Machine-learning estimates, not calculations

CoAl₂O₄ (100) (Fd-3m)/Na₃OCl (100) (Pm-3m) by ML-predicted r2SCAN+rVV10 → work of separation per unit area 2 J/m²
Ca₂Ge (001) (Pnma)/HfO₂ (100) (Pca2₁) by ML-predicted r2SCAN+rVV10 → work of separation per unit area 1.2 J/m²
KPrO₂ (0001) (R-3m)/Bi₂Te₃ (0001) (R-3m) by ML-predicted r2SCAN+rVV10 → work of separation per unit area 0.4 J/m²
Ag₂GeS₃ (100) (Cmc2₁)/SrNiF₆ (10-10) (R-3m) by ML-predicted r2SCAN+rVV10 → work of separation per unit area 0.4 J/m²
YCuS₂ (100) (Pnma)/BiOI (001) (P4/nmm) by ML-predicted r2SCAN+rVV10 → work of separation per unit area 0.3 J/m²
TiSi (110) (Pnma)/Bi₁₂GeO₂₀ (110) (I23) by ML-predicted r2SCAN+rVV10 (remark: this method failed a lab check: work of separation) → work of separation per unit area 1.9 J/m²
Pt₃Sn (111)/C54-structured TiSi₂ (010) interface by ML-predicted r2SCAN+rVV10 (remark: this method has passed no lab check, and failed one on pairs that react) → interface separation energy 3.6 J/m²
PbI₂ (0001) (P6₃mc)/ZnS (111)A (F-43m) by ML-predicted r2SCAN+rVV10 → work of separation per unit area 0.2 J/m²
TaSb₂ (001) (C2/m)/VH₂ (110) (Fm-3m) by ML-predicted r2SCAN+rVV10 → work of separation per unit area 2.7 J/m²
MgSiN₂ (100) (Pna2₁)/HgCdO₂ (100) (C2/m) by ML-predicted r2SCAN+rVV10 → work of separation per unit area 1.6 J/m²
Pb (111)/Ta-terminated Ta₂B (001) interface by ML-predicted r2SCAN+rVV10 (remark: this method has passed no lab check, and failed one on pairs that react) → interface separation energy 2.4 J/m²
W (111) (Im-3m)/SiS₂ (010) (Ibam) by ML-predicted r2SCAN+rVV10 (remark: this method failed a lab check: work of separation) → work of separation per unit area 2.1 J/m²
Pnma Sb2S3(101) on F-43m SiGe(110) by ML-predicted r2SCAN+rVV10 → work of separation per unit area 1.1 J/m²
Mg (0001) (P6₃/mmc)/HfSiO₄ (101) (I4₁/amd) by ML-predicted r2SCAN+rVV10 (remark: this method failed a lab check: work of separation) → work of separation per unit area 1.3 J/m²
TiB (001) (Pnma)/RbCl (110) (Fm-3m) by ML-predicted r2SCAN+rVV10 (remark: this method failed a lab check: work of separation) → work of separation per unit area 0.8 J/m²
Pd₃Sn (100) (Pm-3m)/OsP₂ (101) (Pnnm) by ML-predicted r2SCAN+rVV10 (remark: this method failed a lab check: work of separation) → work of separation per unit area 3.1 J/m²